Machine-learning estimates, not calculations

Within ML-predicted r²SCAN+rVV10, P21/c Co2Al9(101) on P63/mmc CaIn2P2(0001) (remark: this method failed a lab check: work of separation) is found to have a W$_{sep}$ of 1.83 J/m2. Within ML-predicted r²SCAN+rVV10, trigonal HfTe₂(0001) on top of cubic K₂PtCl₆(111) (remark: this method failed a lab check: work of separation) is found to have a W$_{sep}$ of 0.26 J/m2. Within ML-predicted r²SCAN+rVV10, YH$_2$(110) [Fm-3m] on a Bi$_3$Se$_4$(0001) [R-3m] substrate is found to have a W$_{sep}$ of 1.87 J/m2. Within ML-predicted r²SCAN+rVV10, Ru(0001) [P6$_3$/mmc] on an AlAs(111)A [F-43m] substrate (remark: this method failed a lab check: work of separation) is found to have a W$_{sep}$ of 2.47 J/m2. the Cu$_3$Au(111)/Ta-terminated 211 MAX-structured Ta$_2$AlC(0001) interface was studied in ML-predicted r²SCAN+rVV10 (remark: this method has passed no lab check, and failed one on pairs that react), where its W$_{sep}$ equals 4.14 J/m2. P3121 IrGe4(10-10) on I41/amd Mo2N(100) was studied in ML-predicted r²SCAN+rVV10, where its W$_{sep}$ equals 2.63 J/m2. Within ML-predicted r²SCAN+rVV10, the Be(0001)/zircon-structured YVO$_4$(110) interface (remark: this method failed a lab check: a work of adhesion's change between two substrates) is found to have a W$_{sep}$ of 0.96 J/m2. Within ML-predicted r²SCAN+rVV10, MgAu(100) [Pm-3m] on a NbP(103) [I4$_1$md] substrate is found to have a W$_{sep}$ of 2.21 J/m2. Within ML-predicted r²SCAN+rVV10, CdP$_2$(110) [Pna2$_1$] on a CaSnF$_6$(01-12) [R-3] substrate is found to have a W$_{sep}$ of 0.54 J/m2. P4/mcc NbTe4(111) on Fm-3m Pt(110) was studied in ML-predicted r²SCAN+rVV10, where its W$_{sep}$ equals 2.74 J/m2. I4/mmm NbPd3(001) on Fm-3m Co2MnGa(100) was studied in ML-predicted r²SCAN+rVV10, where its W$_{sep}$ equals 5.62 J/m2. LaS(100) [Fm-3m] on a ZnTe(110) [F-43m] substrate was studied in ML-predicted r²SCAN+rVV10 (remark: this method failed a lab check: work of separation), where its W$_{sep}$ equals 0.83 J/m2. Within ML-predicted r²SCAN+rVV10, MoO$_2$(100) [P2$_1$/c] on a NiSi$_2$(110) [Fm-3m] substrate is found to have a W$_{sep}$ of 1.47 J/m2. SrWO$_4$(001) [I4$_1$/a] on a HfO$_2$(100) [P4$_2$/nmc] substrate was studied in ML-predicted r²SCAN+rVV10, where its W$_{sep}$ equals 1 J/m2. Within ML-predicted r²SCAN+rVV10, P-3m1 ZrS2(0001) on P-3m1 MgI2(0001) is found to have a W$_{sep}$ of 0.23 J/m2. CaAg(111) [Cmcm] on a BaSi$_2$O$_5$(100) [Pnma] substrate was studied in ML-predicted r²SCAN+rVV10 (remark: this method failed a lab check: work of separation), where its W$_{sep}$ equals 0.85 J/m2. ZrRu(110) [Pm-3m] on a CaMg$_2$Sb$_2$(0001) [P-3m1] substrate was studied in ML-predicted r²SCAN+rVV10 (remark: this method failed a lab check: work of separation), where its W$_{sep}$ equals 1.73 J/m2. ScSb(100) [Fm-3m] on an YSi$_2$(001) [I4$_1$/amd] substrate was studied in ML-predicted r²SCAN+rVV10, where its W$_{sep}$ equals 1.18 J/m2. Within ML-predicted r²SCAN+rVV10, Cs(100) [Im-3m] on an AlInAs$_2$(112) [P-4m2] [zincblende (110)] substrate (remark: this method failed a lab check: work of separation) is found to have a W$_{sep}$ of 0.85 J/m2. Within ML-predicted r²SCAN+rVV10, MgPd(100) [Pm-3m] on a FeF$_2$(001) [P4$_2$/mnm] substrate (remark: this method failed a lab check: work of separation) is found to have a W$_{sep}$ of 2.1 J/m2. Within ML-predicted r²SCAN+rVV10, HfW$_2$(110) [Fd-3m] on a CuGaS$_2$(110) [I-42d] substrate (remark: this method failed a lab check: work of separation) is found to have a W$_{sep}$ of 3.07 J/m2. Within ML-predicted r²SCAN+rVV10, TiRu(100) [Pm-3m] on a ZrGe$_2$(010) [Cmcm] substrate is found to have a W$_{sep}$ of 4.31 J/m2. Within ML-predicted r²SCAN+rVV10, PtGe$_2$(110) [Pnnm] on a CuAlTe$_2$(110) [I-42d] substrate (remark: this method failed a lab check: work of separation) is found to have a W$_{sep}$ of 0.65 J/m2. LaSn$_3$(100) [Pm-3m] on a TiSi(110) [Pnma] substrate was studied in ML-predicted r²SCAN+rVV10, where its W$_{sep}$ equals 1.85 J/m2. Within ML-predicted r²SCAN+rVV10, CoGa$_3$(111) [P4$_2$/mnm] on a ZrB$_2$(10-11) [P6/mmm] substrate is found to have a W$_{sep}$ of 2.66 J/m2. Co(0001) [P6$_3$/mmc] on a TiSi$_2$(001) [Cmcm] substrate was studied in ML-predicted r²SCAN+rVV10, where its W$_{sep}$ equals 3.99 J/m2. YOF(01-12) [R-3m] on a GaSe(0001) [P6$_3$/mmc] substrate was studied in ML-predicted r²SCAN+rVV10, where its W$_{sep}$ equals 0.42 J/m2. Pnma Co2Si(101) on I-42d AgAlSe2(110) was studied in ML-predicted r²SCAN+rVV10 (remark: this method failed a lab check: work of separation), where its W$_{sep}$ equals 2 J/m2. Within ML-predicted r²SCAN+rVV10, Ti$_5$Se$_4$(110) [I4/m] on a RuO$_2$(101) [P4$_2$/mnm] substrate is found to have a W$_{sep}$ of 2.68 J/m2. Zr$_2$N$_2$S(0001) [P6$_3$/mmc] on a CaMg$_2$As$_2$(0001) [P-3m1] substrate was studied in ML-predicted r²SCAN+rVV10, where its W$_{sep}$ equals 1.03 J/m2. Within ML-predicted r²SCAN+rVV10, V$_2$AlC(0001) [P6$_3$/mmc] on an YN(100) [Fm-3m] substrate (remark: this method failed a lab check: work of separation) is found to have a W$_{sep}$ of 2.1 J/m2. PtCoO$_2$(0001) [R-3m] on an Ag$_2$BaSnS$_4$(100) [I222] substrate was studied in ML-predicted r²SCAN+rVV10 (remark: this method failed a lab check: work of separation), where its W$_{sep}$ equals 2.75 J/m2.